Machine-learning estimates, not calculations

When a Cmmm Nb$_{5}$B$_{6}$(010)/P2/c indium niobate (010) junction is calculated with ML-estimated r2SCAN+rVV10 (remark: this method failed a lab check: work of separation), the work of separation per unit area is 3.15 J/m^2.
When chromium(110) on a ruthenium diboride (110) substrate is calculated with ML-estimated r2SCAN+rVV10 (remark: this method has passed no lab check, and failed one on pairs that react), the interface separation energy is 4.81 J/m^2.